None of the values below was calculated or measured; each is a machine-learned estimate of what the named method would yield. Some random noise has been added.

Checked the ML-estimated r2SCAN work of adhesion (energy per area to part the interface into relaxed surfaces, leaving the impurity where the energy is lower) for the interface between Au(001) and ScB2(10-11) (aluminium diboride structure) containing Cr at a coverage of 0.62 ML (remark: not checked against measurements) and got 2.8 J/m².
The entry for Zn substituting for Si paired with the Nb-on-Si substitution at nearest-neighbour distance in Si records the ML-estimated HSE06 binding energy (energy released when two neutral defects form a neutral pair) as about 1.9 eV.
If you need the total vacancy-dopant binding energy for the vacancy-dopant cluster Te2As2V in germanium (remark: all defects neutral), ML-estimated HSE06 gives about 7.70 eV.
The interfacial work of separation that ML-estimated r2SCAN+rVV10 assigns to an overlayer of TiN(001) on AlF3(01-12) (rhombohedral trifluoride structure) with Mn at 0.20 monolayer coverage at the buried interface (remark: this method failed a lab check: a work of adhesion's change between two substrates) is 1.09 J/m².
With the ML-estimated HSE06 functional, the pair stabilization energy (energy saved by combining two neutral defects into a neutral complex) for a defect pair in GeO2 (P3121) with the Si_Ge substitutional defect next to Si on the Ge sublattice works out to 0.5 eV.
The short answer is that the ML-estimated r2SCAN relaxed separation energy per unit area for the interface between In(101) and rock salt-type SrO(001) containing Cr at 1/2 monolayer coverage (remark: not checked against measurements) is 0.8 J/m².
According to ML-estimated r2SCAN, the dopant segregation energy (best interface site relative to the semiconductor interior, negative if the interface is preferred) for an interface between amorphous Si0.9Ge0.1O2 and Si(001) containing an extra B atom between lattice sites (remark: an idealized interface; a learned potential made the glass) equals -2.0 eV.
In this work, the total binding energy (energy released on assembling the neutral cluster from isolated neutral defects) for a cluster of two As and one In substituted next to a vacancy in Ge at the ML-estimated HSE06 level is 4.1 eV.
